# Learned estimates of DFT results for possibly hypothetical materials

ML-RPBE predicts that the (10-11) face of YAu6Zn6 (space group P6/mmm, #191) has a DFT (RPBE) adsorption energy for N* of 0.48 eV. ML-r2SCAN predicts that a-Se-Sb-Te (9 at.% Sb and 8 at.% Te, balance Se) (remark: a learned potential made the glass) has a low-frequency dielectric constant of 13.6. ML-r²SCAN+rVV10 with HSE06 band edges gives Ba2OTe(001) contacted by tetragonal MoO2(001) (remark: this method failed a lab check) an n-type barrier height of 1.10 eV. ML-r²SCAN+rVV10 with HSE06 band edges gives a Mo(110)/orthorhombic perovskite-structured YAlO3(010) stack an n-type barrier height of 3.52 eV. ML-r²SCAN+rVV10 predicts that amorphous niobium tungsten hafnium oxide (Nb0.49W0.37Hf0.14O2.615) (remark: a learned potential made the glass) has a formation energy of -2.66 eV per atom. ML-r²SCAN+rVV10 gives amorphous tantalum gallium bismuth oxide (Ta0.53Ga0.26Bi0.21O2.03) (remark: a learned potential made the glass) a Young's modulus E of 78 GPa. ML-PBEsol+U gives Mn2HF3 (space group P4/nmm, #129) (remark: without LO-TO splitting) a highest Γ-point phonon frequency of 1256 cm-1. ML-r²SCAN+rVV10 gives P5H2Cl2S3 (space group P2) a CBM effective mass of 2.34 m₀. ML-r²SCAN+rVV10 with HSE06 band edges predicts that I4mm BaSrTi2O6(100) [perovskite (110)] on Cmc21 BaZnF4(010) has a valence band offset ΔEv (positive if lower in BaZnF4) of 2.53 eV. ML-HSE06 predicts that ditellurium pentoxide (space group P-1, #2) has a formation energy per atom of -0.83 eV per atom. ML-HSE06 + SOC predicts that the Cd0.9375Mg0.0625S/Zn0.5Mg0.5Se heterojunction, pseudomorphic on InP(001) (remark: this method failed a lab check) has a valence band offset ΔEv (positive if lower in Zn0.5Mg0.5Se) of -0.28 eV. ML-r²SCAN+rVV10 with HSE06 band edges gives a CuAu(101)/La-terminated X1 oxyorthosilicate-structured La2SiO5(010) stack an n-type barrier height of 2.86 eV. ML-r²SCAN+U, with HSE06's ε∞ predicts that BaSr2V4O11 (space group P21/c, #14) has a static k value of 14.4. ML-r²SCAN with HSE06 band edges predicts that the Ge(111)/Pd2As interface (remark: this method failed a lab check) has an n-type barrier height of 0.63 eV. ML-r²SCAN+rVV10 with HSE06 band edges gives LiI(100) on a Ca5P3O12F(11-20) substrate a valence band offset ΔEv (positive if lower in Ca5P3O12F) of 2.18 eV. an ML model of a learned potential gives a-Si24.9Y14.6O38.1N22.4 a mass per unit volume of 3.75 g/cm^3. ML-r²SCAN+U and HSE06 gives FrCrF4 (space group P2/c, #13) a static k value of 6.52. ML-r²SCAN with HSE06's shift predicts that a-Si-W-O (cation ratio Si:W = 89:11) (remark: a learned potential made the glass; this method failed a lab check) has a predicted Tauc gap energy ET of 5.17 eV. ML-r²SCAN+rVV10 gives a-Zn-Ca-S (32 at.% Ca and 31 at.% S, balance Zn) (remark: a learned potential made the glass) a density (d) of 3.56 g/cm^3. ML-r²SCAN+rVV10 predicts that Cu4Bi2O (space group C2/m, #12) has a G of 17.5 GPa. ML-r²SCAN+rVV10 with HSE06 band edges predicts that 1L-HfSe2/Ta2Se (remark: this method failed a lab check) has an n-type barrier height of 0.18 eV. ML-r2SCAN gives Ca3Zn3In (space group C2/m, #12) a formation energy per atom of -0.34 eV per atom. an ML model of a learned potential gives a-Se-S-As-Ga (26 at.% S, 14 at.% As and 8 at.% Ga, balance Se) a mass per unit volume of 3.74 g/cm^3. ML-r²SCAN+rVV10 predicts that PtAl(110) grown on InP(110) (remark: this method failed a lab check) has a work per unit area to separate the interface into two free surfaces of 1.78 J m-2. an ML model of the study of adsorption in HSE06+D4 (starting from r²SCAN's structures) gives the (100) face of hafnium carbide (space group Fm-3m, #225) an E_ads(N) from HSE06+D4 of 0.00 eV. ML-r2SCAN predicts that NaGaGeP2O9 (space group P2/c, #13) has a G of 61 GPa. ML-r²SCANh gives Zr2In4Sn5O16 (space group Pbcn, #60) a static k value of 20.9. ML-PBEsol gives Ba2SrCa2Mg4Ge12 (space group Immm, #71) a G of 30.7 GPa. ML-r2SCAN gives the (001) surface of V8Rh3Au (space group P4/mmm) a surface energy σ of 1.88 J m-2. ML-r2SCAN predicts that AgBeAlS3 (space group I-42d, #122) has a G of 32.3 GPa. ML-r²SCAN+rVV10 with HSE06 band edges predicts that a Pb(111)/rutile-structured ZnF2(100) stack has an n-type barrier height of 0.29 eV. ML-r2SCAN predicts that the (40-1) surface of TiMo4Cr (space group C2/m) has a WF of 4.00 eV.